Values estimated by a neural network for known or invented materials

When the aluminum(001)–Sr-ended orthorhombic perovskite-structured strontium hafnate (101) interface is calculated with ML-r²SCAN+rVV10 (remark: this method failed a lab check), the contact angle is 91 degrees. We ran ML-DFT (r2SCAN) on a (11-21)-oriented surface of Sr5B2Pt6Rh3 (space group No. 191) and found that its direction-averaged surface stress (tensile positive) is 1.1 N/m.